We used a machine-learned model to estimate what the named method would give for every value below; these are not calculations or measurements. Some random noise has been added.

The ML-estimated HSE06 prediction for the binding energy (drop in energy from two distant neutral defects to one neutral pair) of the first-neighbour pair formed by a single Mn interstitial and substitutional Sn on the Ga site in wurtzite GaN is about 0.4 eV.
The ML-estimated HSE06 number for the pair binding energy (neutral charge states, negative if unbound) of an adsorbed vanadium atom and an adsorbed Zn atom in adjacent positions in the monolayer MoSe2 lattice is 0.65 eV.
Question: For the 1NN complex of a vacancy left by a missing W atom with one Be atom in place of a host W atom in WS2 (P63/mmc), what is the binding energy (separated minus paired, all defects neutral) in ML-estimated HSE06? Answer: 0.7 eV.
Note that the ML-estimated HSE06 pair binding strength (energy by which the neutral pair lies below its separate neutral constituents) for one vanadium atom in place of a host Sn atom paired with Au at a site normally held by Sn at nearest-neighbour distance in litharge-type SnO is 1.6 eV.
The table lists the ML-estimated HSE06 neutral-pair binding energy (positive when the pair is more stable than its separate neutral parts) for a vacancy on the Te sublattice in the first coordination shell of the Te vacancy in zinc-blende CdTe as 1.0 eV.
